Rough figures, taken from calculations and perturbed at random.

The approximate r²SCAN prediction for the per-defect segregation energy of a Σ13(134) Rh grain boundary with O at interstitial site 2 is about -1.38 eV.
For the Mo Σ17(530) GB + 2 Mo vacancies (roomy site and tight site), the approximate r²SCAN per-defect segregation energy is about -2.24 eV.
With approximate HSE06 (Ansatz, on a learned potential's structure, coarse mesh), the per-defect segregation energy for a (20-21) ruthenium grain boundary decorated with an interstitial S atom in void 1 and a substitutional O atom on the dilated lattice site is about -1.38 eV.
We consider a Σ5(310) grain boundary in Cu, second form, with C in hole 2 and S for its tight atom, for which the approximate r²SCAN per-defect segregation energy is about -0.31 eV.
We report the approximate r²SCAN per-defect segregation energy for the C-decorated Ir Σ27(115) grain boundary (structure II, interstitial position 1) as about -2.0 eV.
